Zr2Al5Ge3B2 (P4332, No. 212)
functional: ML-r2SCAN meta-GGA
predicted energy gap: 0.0 eV

Na2Pt(IO3)6 (P3, No. 143), Na self-interstitial (Na_i)
functional: ML-HSE06 hybrid DFT
remark: further charges may be stable
(+1/0) thermodynamic transition level above the valence band edge: 2.5 eV

Ir2CuSn (Fm-3m, No. 225)
functional: ML-r2SCAN meta-GGA
electron-phonon resistivity at 300 K: 6 micro-ohm cm

Hf3GeO8 (I-42m, No. 121)
functional: ML-r2SCAN, quasi-harmonic to first order
mean linear thermal expansion coefficient at 300 K from r2SCAN: 7 10⁻⁶/K

hexagonal YSi2(11-20) on CaMg2Bi2(0001)
functional: ML-r2SCAN+rVV10 with HSE06 band edges
remark: this method failed a lab check
barrier height ΦBn: 0.9 eV

Fm-3m Tl2PtCl6(111) on Pm-3m KHgF3(100)
functional: ML-r2SCAN+rVV10 with HSE06 band edges
Ev(Tl2PtCl6) - Ev(KHgF3): -0.9 eV

Zr7O (P63/mmc, No. 194), (10-13) facet
functional: ML-r2SCAN meta-GGA
workfunction: 3.6 eV

Rb2Na3InO4 (Pnnm, No. 58)
functional: ML-r2SCAN, averaged at 300 K, over all directions
average hole effective mass: 8 mₑ

Ir(001) in contact with SiC(10−10) (4H structure)
functional: ML-r2SCAN+rVV10
remark: this method failed a lab check
ideal work of separation (W_sep): 4.3 J m-2

TiSi on 3C-SiC(110)
functional: ML-r2SCAN with HSE06 band edges
remark: this method failed a lab check
barrier height ΦBn: 0.4 eV

MgGeN2 (Pna21), (120) surface
functional: ML-r2SCAN meta-GGA
ionisation energy: 4.9 eV

monolayer BiOCl on a TiSe2 electrode
functional: ML-r2SCAN+rVV10 with HSE06 band edges
remark: this method failed a lab check
barrier height ΦBn: 0.8 eV

YAu/Si(100) contact, with interfacial Ca
functional: ML-r2SCAN meta-GGA
interfacial energy per unit area (γ_int): 0.1 J m-2

In3(BF4)F2 (Cmcm, No. 63)
functional: ML-r2SCAN+rVV10
electron effective mass m*: 0.6 mₑ

Na4MgCl6 (Cmcm)
functional: ML-HSE06 hybrid DFT
predicted energy gap: 6.3 eV

TaBi (P213, No. 198)
functional: ML-r2SCAN meta-GGA
shear modulus of elasticity: 42 GPa

Mn3Zn3Fe2Sn3O14 (C2)
functional: ML-r2SCAN+U
effective mass of a hole (m*h): 10 mₑ

monolayer Bi2Te3 on a Pd(111) electrode
functional: ML-r2SCAN+rVV10
unrelaxed interfacial cleavage energy: 1.9 J m-2

Ba14MnFeO16 (Pmmm)
functional: ML-r2SCAN+U
B0: 76 GPa

Ru3PdIn4 (Im-3m, No. 229)
functional: ML-r2SCAN meta-GGA
electron-phonon resistivity at 300 K: 7 micro-ohm cm

Sb21Te55Se24 glass (at.%)
functional: ML-HSE06 hybrid DFT
remark: a learned potential made the glass
predicted Eg excluding tail states: 1.2 eV

glassy W73Al18Y9 (at.%)
functional: ML-r2SCAN meta-GGA
remark: a learned potential made the glass
formation energy: 0.3 eV atom⁻¹

Ag2PbAsS4 (I-42m, No. 121)
functional: ML-r2SCAN meta-GGA
B0: 51 GPa

YRh2(100) on InSe(0001) (P63/mmc)
functional: ML-r2SCAN+rVV10 with HSE06 band edges
remark: this method failed a lab check
barrier height ΦBn: 0.6 eV

MoNi on amorphous HfO2
functional: ML-r2SCAN meta-GGA
remark: a learned potential made the glass
work of separation with slabs frozen at the interface geometry: 2.4 J m-2

NaSr3V6Zn2Ga3 (Pmmn, No. 59)
functional: ML-r2SCAN meta-GGA
ωp: 1.8 eV

In2O3–Ta2O5–B2O3 glass (65 mol% In2O3, 24 mol% Ta2O5, 11 mol% B2O3)
functional: ML-r2SCAN+rVV10
remark: a learned potential made the glass
mass per unit volume: 6.9 g/cm3

As2Pb3Au25 (R32, No. 155)
functional: ML-PBEsol+SOC
electron-phonon resistivity at 300 K: 36 micro-ohm cm

PrRh2Sc3 (Cmcm), (100) surface
functional: ML-RPBE
RPBE adsorption energy of N: -2.0 eV

Cu2GaAlTe4 (I-4, No. 82)
functional: ML-r2SCAN and r2SCAN+rVV10
static εr: 12

Ti3Nb2VGa3Ir (Immm, No. 71)
functional: ML-r2SCAN meta-GGA
shear modulus of elasticity: 77 GPa

CrAl6 (Cmcm, No. 63), Al–Cr antisite pair, charge: 0
functional: ML-r2SCAN meta-GGA
swap energy ΔE_swap for two nearby atoms: 1.2 eV